A fitted model's guesses for real and hypothetical materials:

When P8H8Cl2N4Zn in Ccce, orthorhombic is calculated with ML-r²SCAN+rVV10 shifted to the HSE06 gap, the Abbe coefficient is 22.

When ordered Hg0.5Cd0.5Te in Pna2_1, orthorhombic is calculated with ML-r²SCAN+rVV10, the F_vib(200 K) is -33 meV/atom.